{"compound": "ThNp5As2O18", "space_group": "I4/mcm, #140", "method": "ML-r2SCAN+U", "m_h [mₑ]": 10.8}
{"compound": "Na4BaSb2", "space_group": "R-3m, #166", "method": "ML-r2SCAN+rVV10", "m_h [mₑ]": 0.73}
{"compound": "Rb2Li2ThTe4", "space_group": "C2/m", "method": "ML-r2SCAN+rVV10", "m_h [mₑ]": 1.05}
{"compound": "CaCrBO4", "space_group": "Pnma, #62", "method": "ML-r2SCAN+U", "m_h [mₑ]": 5.7}
{"compound": "BaCuCrS3", "space_group": "P21/m", "method": "ML-DFT-r2SCAN", "m_h [mₑ]": 1.28}
{"compound": "CaGeS3", "space_group": "P-3, #147", "method": "ML-r2SCAN+rVV10", "m_h [mₑ]": 1.82}
{"compound": "SrSiO2(OH)2", "space_group": "P2_12_12_1, #19", "method": "ML-DFT-r2SCAN", "m_h [mₑ]": 8.0}
{"compound": "La4Bi3As3Pb3O21", "space_group": "P43212", "method": "ML-DFT-r2SCAN", "m_h [mₑ]": 4.1}